Output of a DFT surrogate for real and hypothetical materials:

According to ML-DFT (r2SCAN), amorphous boron silicon oxide (Si/(B+Si) = 0.31) (remark: a learned potential made the glass) has a total dielectric constant (electronic + ionic) of 3.64.

According to ML-DFT (r2SCAN), Ba<sub>3</sub>Sb (barium antimonide) (I4/mmm) has a formation energy from the elements of -0.75 eV/atom.

According to ML-hybrid DFT (HSE06), the (011) surface plane of CsCuBr<sub>3</sub> (cesium copper bromide) (C222<sub>1</sub>) (from the bulk band edges) has an ionisation energy of 7.03 eV.

According to ML-r²SCAN+rVV10, monolayer SnSe2 on Al(100) has an unrelaxed work of separation W<sub>sep</sub> of 5.86 J m-2.